Surrogate-model predictions for known or invented materials.

Formula  Space group  Case  Functional  Remark  Result
BaSO4(001)/Sr(001) interface  -  -  ML-r²SCAN+rVV10 with HSE06 band edges  -  electron barrier height 1.76 eV
a-GaGeSe (atomic ratio Ga:Ge:Se = 24:11:65)  -  -  ML-r²SCAN+D3  a learned potential made the glass  predicted band gap (tail states excluded) 1.72 eV
Ge1 Mn2 N1 Y1  P2  -  ML-r2SCAN  -  predicted VBM–CBM gap 0.00 eV
As2 Fe1 Ni1 Pr1(111) slab  P4/nmm  -  ML-r2SCAN  -  work function 3.94 eV
interface of AlAs1−xSbx (x = 0.75) with InxAl1−xSb (x = 0.1875), strained to GaSb (001)  -  -  ML-HSE06 + spin-orbit coupling  this method failed a lab check  valence band offset ΔEv (positive if lower in In0.1875Al0.8125Sb) -0.25 eV
monolayer GaTe on Ti2CCl2  -  -  ML-r²SCAN+rVV10 with HSE06 band edges  this method failed a lab check  electron barrier height 1.13 eV
Mg1 Mn4 O5  R-3c  interstitial Mg  ML-HSE06  further charges may be stable  transition level ε(0/+1) measured from the VBM 3.27 eV
Ba1 Se2 Zn1(111) slab  Pmn21  -  ML-r²SCAN+rVV10  -  surface energy γ 0.54 J m-2
PdBi2/1L GaTe contact  -  -  ML-r²SCAN+rVV10 with HSE06 band edges  this method failed a lab check  electron barrier height 0.38 eV
F2 O5 Sc2 Sr3(112) slab  I4/mmm  from the bulk band edges  ML-HSE06  -  ionization potential 4.39 eV
bilayer V2Se  -  -  ML-r²SCAN+rVV10  this method failed a lab check  ideal work of separation 0.489 J m-2
Br6 K3 La1  R-3  -  ML-r²SCAN+rVV10  -  bulk elastic modulus 15.1 GPa
Cu1 Mg1 O4 V1  Cmcm  F replacing O  ML-r²SCAN with HSE06 band edges  further charges may be stable  transition level ε(0/+1) measured from the VBM 1.26 eV
Ga2 H2 O9 S1 Se1  P21/m  -  ML-HSE06  -  predicted VBM–CBM gap 6.28 eV
monolayer GaS on RhTe2  -  -  ML-r²SCAN+rVV10 with HSE06 band edges  this method failed a lab check  electron barrier height 1.34 eV
Al2 B1 O6 Sc1(101) slab  Pnma  from the bulk band edges  ML-HSE06  -  ionization potential 8.32 eV